Surrogate-model predictions

surrogate r²SCAN+rVV10 gives Pm-3m LaPd3(110) on Cmcm Fe3Al2Si4(010) a W_sep of 3.73 J/m².
surrogate r²SCAN+rVV10 gives cubic LaTe(100) deposited on hexagonal Nb4AlC3(0001) a W_sep of 1.86 J/m².
surrogate r²SCAN+rVV10 predicts that Cmcm HfSi2(021) on Pm-3m CsCl(110) (remark: this method failed a lab check: work of separation) has a W_sep of 0.32 J/m².
surrogate r²SCAN+rVV10 predicts that tetragonal W5Si3(101) deposited on trigonal GeO2(10-10) (remark: this method failed a lab check: work of separation) has a W_sep of 3.12 J/m².
surrogate r²SCAN+rVV10 predicts that orthorhombic AlTaO4(010) deposited on tetragonal SnO2(100) has a W_sep of 1.04 J/m².
surrogate r²SCAN+rVV10 gives cubic Cs2PtCl6(110) deposited on orthorhombic Rh2O3(001) a W_sep of 0.67 J/m².
surrogate r²SCAN+rVV10 gives orthorhombic AlInN2(010) [wurtzite (10-10)] deposited on hexagonal BaNiO3(10-10) a W_sep of 1.48 J/m².
surrogate r²SCAN+rVV10 predicts that antiperovskite Ti3InN(100) deposited on monoclinic Ga4GeO8(20-1) (remark: this method failed a lab check: work of separation) has a W_sep of 1.11 J/m².
surrogate r²SCAN+rVV10 predicts that tetragonal FePt(001) deposited on rhombohedral La4Ti3O12(10-14) (remark: this method failed a lab check: work of separation) has a W_sep of 1.35 J/m².
surrogate r²SCAN+rVV10 gives tetragonal Ti2N(110) deposited on cubic LaZn(100) a W_sep of 2.91 J/m².
surrogate r²SCAN+rVV10 gives tetragonal TaP(103) deposited on hexagonal Zr(10-10) a W_sep of 4.29 J/m².
surrogate r²SCAN+rVV10 gives hexagonal Zr3Al3C5(0001) deposited on orthorhombic SiSe2(100) (remark: this method failed a lab check: work of separation) a W_sep of 0.66 J/m².
surrogate r²SCAN+rVV10 predicts that δ-Ni2Si(001) deposited on rhombohedral ZnSnF6(01-12) (remark: this method failed a lab check: work of separation) has a W_sep of 0.68 J/m².
surrogate r²SCAN+rVV10 gives a film of Mg(0001) on TaN(11−20) (ε-TaN structure) (remark: this method has passed no lab check, and failed one on pairs that react) a W_sep of 2.03 J/m².
surrogate r²SCAN+rVV10 gives bcc Ra(110) deposited on orthorhombic HfSi(001) a W_sep of 1.23 J/m².
surrogate r²SCAN+rVV10 predicts that P63/mmc Ta2GaC(0001) on Pnma YFeO3(110) (remark: this method failed a lab check: work of separation) has a W_sep of 3.21 J/m².
surrogate r²SCAN+rVV10 gives Ia-3 Dy2O3(110) on R-3 ZnTiO3(10-14) a W_sep of 1.89 J/m².
surrogate r²SCAN+rVV10 predicts that ZrSi2-type HfGe2(001) deposited on cubic Nb3Sn(100) has a W_sep of 2.95 J/m².
surrogate r²SCAN+rVV10 gives bct Pa(101) deposited on rhombohedral NaLuS2(10-14) (remark: this method failed a lab check: work of separation) a W_sep of 1.38 J/m².
surrogate r²SCAN+rVV10 predicts that tetragonal HfH2(101) deposited on orthorhombic Bi2S3(100) (remark: this method failed a lab check: work of separation) has a W_sep of 0.99 J/m².
surrogate r²SCAN+rVV10 gives marcasite-type NiSb2(010) deposited on orthorhombic CsO(011) (remark: this method failed a lab check: work of separation) a W_sep of 0.44 J/m².
surrogate r²SCAN+rVV10 gives tetragonal Cr5B3(101) deposited on hexagonal Nb3S4(10-10) a W_sep of 2.72 J/m².
surrogate r²SCAN+rVV10 predicts that hexagonal TaS2(0001) deposited on tetragonal WSi2(001) has a W_sep of 1.31 J/m².
surrogate r²SCAN+rVV10 predicts that cubic YN(100) deposited on orthorhombic Ca3VN3(100) has a W_sep of 0.43 J/m².
surrogate r²SCAN+rVV10 gives β-W(110) deposited on tetragonal Ti3Ge(110) a W_sep of 4.69 J/m².
surrogate r²SCAN+rVV10 gives Pm-3m VIr3(111) on Fd-3m HfW2(111) a W_sep of 5.97 J/m².
surrogate r²SCAN+rVV10 predicts that body-centered tetragonal In(101) deposited on TiSi2(010) [Fddd] has a W_sep of 1.51 J/m².
surrogate r²SCAN+rVV10 predicts that orthorhombic SrSn(010) deposited on antifluorite Rh2P(111) has a W_sep of 1.59 J/m².
surrogate r²SCAN+rVV10 gives Fm-3m HgPo(110) on Fm-3m TaN(100) a W_sep of 1.59 J/m².
surrogate r²SCAN+rVV10 predicts that Fm-3m LiI(111) on R-3m LiRhO2(0001) has a W_sep of 0.93 J/m².
surrogate r²SCAN+rVV10 predicts that rhombohedral MoB2(01-12) deposited on monoclinic NbSb2(20-1) has a W_sep of 2.14 J/m².
surrogate r²SCAN+rVV10 gives trigonal GeO2(10-10) deposited on orthorhombic LaInO3(110) a W_sep of 2.22 J/m².